# ML estimates

Formula	Method	Remark	Estimated band gap energy by the Tauc method [eV]
amorphous Si62Ba22Ge9Cu7 oxide	ML-r²SCAN with HSE06's shift	a learned potential made the glass; this method failed a lab check	5.3
amorphous Zr–W–O (23.5 at.% Zr, 7.4 at.% W and 69.1 at.% O)	ML-r²SCAN with HSE06's shift	a learned potential made the glass; this method failed a lab check	4.2
amorphous Al–Zr–Hf–O–N (17.2 at.% Al, 17.2 at.% Zr, 9.7 at.% Hf, 8.4 at.% O and 47.5 at.% N)	ML-r²SCAN with HSE06's shift	a learned potential made the glass; this method failed a lab check	3.0
amorphous Si67Sn33 oxide	ML-r²SCAN with HSE06's shift	a learned potential made the glass; this method failed a lab check	4.2
amorphous La44Al31Si25 oxide	ML-r²SCAN with HSE06's shift	a learned potential made the glass; this method failed a lab check	6.1
amorphous C44Si22Al17Y17 oxynitride with 50% N	ML-r²SCAN with HSE06's shift	a learned potential made the glass; this method failed a lab check	4.2
amorphous SnGeAsTe (atomic ratio Sn:Ge:As:Te = 3:21:28:48)	ML-r²SCAN with HSE06's shift	a learned potential made the glass; this method failed a lab check	0.6
amorphous Zr–Y–Ti–O (17.9 at.% Zr, 14.3 at.% Y, 3.6 at.% Ti and 64.3 at.% O)	ML-r²SCAN with HSE06's shift	a learned potential made the glass; this method failed a lab check	4.6
amorphous Al65Mo24Ti11 oxide	ML-r²SCAN with HSE06's shift	a learned potential made the glass; this method failed a lab check	4.0
amorphous Si45P27Ca19Ta9 oxide	ML-r²SCAN with HSE06's shift	a learned potential made the glass; this method failed a lab check	5.8
amorphous In65Al20B15 oxynitride with 46% N	ML-r²SCAN with HSE06's shift	a learned potential made the glass; this method failed a lab check	2.2
amorphous SbSeS (atomic ratio Sb:Se:S = 16:49:35)	ML-r²SCAN with HSE06's shift	a learned potential made the glass; this method failed a lab check	1.4
amorphous Ta–Si–Ti–Ba–O (13.6 at.% Ta, 8.9 at.% Si, 7.3 at.% Ti, 1.9 at.% Ba and 68.3 at.% O)	ML-r²SCAN with HSE06's shift	a learned potential made the glass; this method failed a lab check	4.5
amorphous Ge7Te66Se27	ML-r²SCAN with HSE06's shift	a learned potential made the glass; this method failed a lab check	0.7
amorphous GaTaSi (atomic ratio Ga:Ta:Si = 29:8:63)	ML-r²SCAN with HSE06's shift	a learned potential made the glass; this method failed a lab check	1.5
amorphous Hf–Zr–Al–O–N (33.2 at.% Hf, 7.2 at.% Zr, 2.1 at.% Al, 4 at.% O and 53.4 at.% N)	ML-r²SCAN with HSE06's shift	a learned potential made the glass; this method failed a lab check	2.7